Q: What does ML-r2SCAN give for amorphous N27H28B35Si10 at 2.708 g/cm³ (remark: a learned potential made the glass)?
A: The zero-frequency dielectric constant is 9.7.